Surrogate-model predictions

[ML-HSE06] alpha-Ge, N on Ge's site next to interstitial Ge: Fermi-level-dependent binding energy at the conduction band's bottom = 2.46 eV
[ML-HSE06] quartz-type GeO2, complex of substitutional Ti on the Ge site and the K interstitial at nearest-neighbour separation: binding energy (positive if they attract) (between neutral defects) = 0.25 eV
[ML-HSE06] β-Ga2O3, Li atom occupying a Ga site paired with substitutional Mn on the Ga sublattice: defect-pair binding energy for Li_Ga(-1) + Mn_Ga(+1) → Li_Ga–Mn_Ga(0) = 1.04 eV
[ML-HSE06] romarchite (SnO), Ga_Sn-Cr_i complex: Fermi-level-dependent binding energy at the conduction band's bottom = 0.85 eV
[ML-HSE06] 3C-SiC, Cl on the C sublattice paired with a single Be interstitial at nearest-neighbour distance: binding energy for Cl_C(+1) + Be_i(+2) → Cl_C–Be_i(+3) = -0.14 eV
[estimated HSE06] α-GaN, Hf_Ga-H_i complex: binding energy (positive if they attract) (Fermi level at mid-gap) = -0.27 eV
[ML-estimated HSE06] h-BN, nearest-neighbour configuration of the In-on-B substitution and Ti occupying one B site: reaction energy gain for In_B(0) + Ti_B(-1) → In_B–Ti_B(-1) = 0.83 eV
[ML-predicted HSE06] HfO2 in Pca21, Be on Hf's site next to N on O's site: binding energy for E_F pinned at the host's own trapped hole's level = 2.29 eV
[estimated HSE06] zinc-blende ZnTe, nearest-neighbor pair of interstitial fluorine and boron substituting for zinc: binding energy (positive if they attract) (between neutral defects) = 2.68 eV
[ML-HSE06] CuAu-I ordered InGaAs2 in P-4m2, Sc_Ga-As_i complex, an ordered alloy: binding energy for all-neutral constituents = 0.34 eV
[ML-HSE06] β-Si3N4, nearest-neighbor pair of an extra, interstitial manganese atom and titanium in place of one silicon atom: binding energy of the complex formed via Ti_Si(-1) + Mn_i(-1) → Ti_Si–Mn_i(-2) = 0.61 eV
[ML-predicted HSE06] wurtzite ZnO in P63mc, one P atom in place of a host O atom and the Hf_Zn substitutional defect on neighbouring sites: binding energy (positive if they attract) (Hf_Zn(+2) + P_O(-1) → Hf_Zn–P_O(+1)) = 1.2 eV
[ML-estimated HSE06] α-quartz SiO2 in P3221, first-neighbour pair formed by As occupying one O site and N substituting for O: association energy for As_O(0) + N_O(0) → As_O–N_O(0) = 2.11 eV
[estimated HSE06] zinc-blende GaP, Hf_Ga-Sc_Ga complex: binding energy of the pair in charge state +1 = 0.06 eV
[surrogate HSE06] α-Al2O3, first-neighbour pair formed by an interstitial Fe atom and Ga at a site normally held by Al: binding energy in the neutral charge state = 0.27 eV
[ML-predicted HSE06] cubic GaAs, C at a site normally held by As and a single Mg atom replacing Ga side by side: binding energy of the -2 complex = -0.15 eV
[surrogate HSE06] crystalline InGaZnO4, with Ga and Zn ordered in rows, Hf on Ga's site next to Sn on Ga's site: binding energy of the pair in charge state +2 = -0.26 eV
[ML-HSE06] baddeleyite (ZrO2), Sr substituting for Zr paired with Ta at a Zr site: energy lowering upon pairing, Sr_Zr(0) + Ta_Zr(+1) + h⁺ → Sr_Zr–Ta_Zr(+2) = 0.38 eV
[estimated HSE06] rutile SnO2, Sb substituting for Sn and interstitial Li on neighbouring sites: binding energy in the neutral charge state = -0.37 eV
[ML-HSE06] diamond cubic Si in Fd-3m, 1NN complex of the C interstitial with the Fe_i defect: binding energy (positive if they attract) (between neutral defects) = 1.5 eV
[ML-estimated HSE06] 2H-WSe2, Li on the W sublattice and a single Na atom replacing W side by side: binding energy when E_F lies at mid-gap = 1.84 eV
[ML-predicted HSE06] bulk 2H-WS2, extra, interstitial Li atom beside Li in place of one W atom: defect-pair binding energy for Li_W(-2) + Li_i(+1) → Li_W–Li_i(-1) = 1.43 eV
[ML-estimated HSE06] hafnon, HfSiO4, O interstitial and one Ag atom in place of a host Si atom on neighbouring sites: binding energy (positive if they attract) (Ag_Si(0) + O_i(0) → Ag_Si–O_i(0)) = 1.45 eV
[ML-predicted HSE06] SiGe, ordered as zinc blende (the real alloy is random), Cr occupying one Ge site and the Ni interstitial side by side: binding energy for all-neutral constituents = 0.34 eV
[surrogate HSE06] tetragonal SrTiO3 in I4/mcm, nearest-neighbor pair of Zn at a Sr site and an Ag atom occupying a Sr site: neutral-state association energy = 0.13 eV
[ML-HSE06] cuprite Cu2O, Br on O's site next to N on O's site: complex binding energy with E_F at the valence band's top = 0.16 eV
[ML-HSE06] cubic Sc2O3, In_Sc substitutional defect adjacent to Ca substituting for Sc: binding energy in the neutral charge state = 0.12 eV
[surrogate HSE06] zinc-blende ZnS in F-43m, extra Li atom between lattice sites directly beside Cl on the S sublattice: binding energy in the neutral charge state = 1.16 eV
[surrogate HSE06] Hf0.5Zr0.5O2 in hafnia's polar orthorhombic form, with Hf and Zr in alternate (001) planes, interstitial F and the Hf vacancy side by side: binding energy (attraction positive) for v_Hf(-2) + F_i(-1) → v_Hf–F_i(-3) = 1.53 eV
[ML-HSE06] zinc-blende BAs, substitutional Hf on the B site adjacent to Te on the As sublattice: reaction energy gain for Hf_B(+1) + Te_As(+1) → Hf_B–Te_As(+2) = -0.59 eV
[estimated HSE06] cubic diamond (C), nearest-neighbor pair of an extra, interstitial Li atom and In at a C site: Fermi-level-dependent binding energy at the conduction band's bottom = 1.37 eV
[ML-predicted HSE06] rhombohedral LaAlO3 in R-3c, phosphorus replacing a lanthanum atom paired with a Si_La substitution: energy lowering upon pairing, P_La(-2) + Si_La(-1) → P_La–Si_La(-3) = 1.47 eV